# Neural-network predictions for known or invented materials

Ca2Rh3In5 (Cmc21) was studied in ML-GGA-PBEsol, where its intrinsic resistivity at 300 K equals 45.5 μΩ-cm.

Sn0.51In0.37Lu0.12O1.755 glass was studied in ML-r2SCAN+rVV10 (remark: a learned potential made the glass), where its formation energy per atom equals -1.98 eV/atom.

the AlP0.8125As0.1875/InP heterojunction on a (001) InP substrate was studied in ML-HSE06+SOC (remark: this method failed a lab check), where its valence band discontinuity ΔEv (positive if higher in AlAs0.1875P0.8125) equals -0.08 eV.

A lithium atom occupying a magnesium lattice site (Li_Mg) in Mg2HfO4 (C2/m) was studied in ML-DD-RSH-CAM (remark: further charges may be stable), where its (0/1-) level relative to the valence band maximum equals 2.29 eV.